Estimates from a network trained on simulations for materials that may not exist:

At the ML-HSE06 hybrid DFT level, orthorhombic Br2OOs [Immm, #71] shows an ε∞ of 14.1.